ML-DFT-r2SCAN predicts that Al2Mn2AsTe (space group P4/nmm) has a formation energy of -0.36 eV/atom.